To the reader: each result here is what a machine-learned model estimates the named functional would give, not a calculation or measurement. Some random noise has been added.

The ML-estimated HSE06 result for the interstitial trapping energy (energy before capture minus energy after, neutral charge states throughout) of Ge containing one Li atom in an interstitial position attached to a dopant-vacancy complex of composition Te2V is about 1.3 eV.
Turning to the Ag_i defect trapped by a complex of one vacancy and two In on adjoining lattice sites in germanium, the ML-estimated HSE06 neutral-interstitial binding energy amounts to about 2.27 eV.
If you need the binding energy (positive if they attract) (between neutral defects) for the (Oᵢ + Co_Si) complex in zincblende SiGe (F4̄3m, ordered alloy structure), ML-estimated HSE06 gives about 0.4 eV.
As for La on Ge's site next to interstitial Fe in zinc-blende SiGe (F-43m, an ordered alloy), the binding energy (positive if they attract) (between neutral defects) with ML-estimated HSE06 comes out at 2.41 eV.
The ML-estimated HSE06 result for the binding energy of the complex (> 0 is attractive) for neutral defects of the Pt-W pair (PtSi–WSi) in zinc-blende SiGe (atomically ordered alloy) is 0.84 eV.
The ML-estimated HSE06 number for the interstitial trapping energy (energy before capture minus energy after, neutral charge states throughout) of the defect in diamond-cubic Ge made by adding an extra F atom between lattice sites to a vacancy decorated with four Bi on adjacent substitutional sites is about 1.2 eV.
ML-estimated HSE06 predicts the complex binding energy (neutral defects, positive if bound) for Fe on Ge's site next to Y on Ge's site in zinc-blende SiGe (F-43m, an ordered alloy) to be 1.29 eV.
The table lists the ML-estimated HSE06 complex binding energy for neutral pair from neutral constituents (> 0 is attractive) for a pair made of Pd on a lattice site and Sb on a lattice site in diamond-cubic Ge (Fd-3m, no. 227) as 1.3 eV.
Note that the ML-estimated HSE06 pairing energy (positive if bound) for neutral pair from neutral constituents for the boron-antimony pair (B_Ge–Sb_Ge) in diamond-cubic germanium is about 1.2 eV.
System: a single F interstitial attached to a vacant site bordered by one Se in substitutional positions in diamond cubic silicon (Fd-3m); functional: ML-estimated HSE06; incremental binding energy (separate cluster and interstitial minus the combined complex, all neutral): about 2.72 eV.
This section concerns an Ag_Si-B_i pair in zinc blende SiGe (chemically ordered alloy), whose binding energy (positive if they attract) (between neutral defects) in ML-estimated HSE06 is 2.40 eV.
Applied to the S–B complex (S_i–B_Si) in zinc-blende Si0.5Ge0.5 (ordered alloy), ML-estimated HSE06 gives the pairing energy (> 0 is attractive) for neutral defects as about 0.71 eV.
Note on the Co–Ni complex (Co_i–Ni_Si) in zincblende SiGe (F-43m, atomically ordered alloy): complex binding energy (positive if bound) for neutral pair from neutral constituents with ML-estimated HSE06 is about 2.0 eV.
For germanium (Ge) containing one Zr atom in an interstitial position attached to a monovacancy with four Sb substituted in its first shell, the trap binding energy (last interstitial only, all species neutral, positive if trapped) expected from ML-estimated HSE06 is 1.89 eV.
